Estimates, from a fitted model

Students should remember that PPdTa has an ML-estimated Debye θ of 285 K. Students should remember that LuPt₂ has an ML-estimated Debye θ of 231 K. Students should remember that Tb5(GeSb)2 has an ML-estimated Debye θ of 379 K. Students should remember that In₆O₁₃STl₂ has an ML-estimated Debye θ of 319 K.